Learned estimates of DFT results for possibly hypothetical materials (not first-principles results):

| Crystal | Space group | Method | Estimated energy band gap [eV] |
|---|---|---|---|
| GaF3 | P6322 | ML-hybrid DFT (HSE06) | 7.62 |
| C26F36MnN2O14 | P-1 | ML-hybrid DFT (HSE06) | 3.15 |
| SrB2Si | Cmcm, #63 | ML-hybrid DFT (HSE06) | 0.00 |
| HfSnF6 | Fm-3m, #225 | ML-hybrid DFT (HSE06) | 5.65 |